According to ML-DFT (r2SCAN), Sc3RhIn3Ga2 (P-62m) has an imaginary dielectric function ε2 (interband only) at 0.75 eV of 26.

At the ML-DFT (r2SCAN) level, CaNi4Cu (F-43m) shows an imaginary dielectric function ε2 (interband only) at 0.75 eV of 58.

According to ML-DFT (r2SCAN), La4Co4Ni3GeIr8 (P2/m) has an imaginary dielectric function ε2 (interband only) at 0.75 eV of 58.

According to ML-DFT (r2SCAN), Mg6Ta2Ga3Rh6W4 (C2/c) has an imaginary dielectric function ε2 (interband only) at 0.75 eV of 36.

According to ML-DFT (r2SCAN), Na2Au3Sn5 (Cmc21) has an imaginary dielectric function ε2 (interband only) at 0.75 eV of 55.

At the ML-DFT (r2SCAN) level, HfSi2SnPt9 (P6/m) shows an imaginary dielectric function ε2 (interband only) at 0.75 eV of 26.

According to ML-r2SCAN+rVV10, Zr3VIn27Sn3Te26 (P-42m) has an imaginary dielectric function ε2 (interband only) at 0.75 eV of 3.7.

According to ML-DFT (r2SCAN), Mn4In3Ga2 (C2/m) has an imaginary dielectric function ε2 (interband only) at 0.75 eV of 51.